Machine-learning estimates, not calculations

anatase TiO2 [I41/amd], Hf on Ti's site next to interstitial Ni by ML-estimated HSE06 => binding energy (positive if they attract) (Hf_Ti(0) + Ni_i(+2) → Hf_Ti–Ni_i(+2)) -0.07 eV
wurtzite zinc monoxide, Cd-for-Zn substitution next to a F-for-O substitution by ML-estimated HSE06 => binding energy (positive if they attract) (Cd_Zn(0) + F_O(+1) → Cd_Zn–F_O(+1)) 0.14 eV
monoclinic hafnium(IV) oxide [P2$_{1}$/c], Cu interstitial defect next to a H interstitial defect by estimated HSE06 => binding energy (positive if they attract) (Fermi level at the conduction band's bottom) 0.15 eV
rhombohedral lanthanum aluminium oxide, Ca-for-La substitution next to a Mn interstitial defect by estimated HSE06 => binding energy (positive if they attract) (Ca_La(-1) + Mn_i(+4) → Ca_La–Mn_i(+3)) 1.31 eV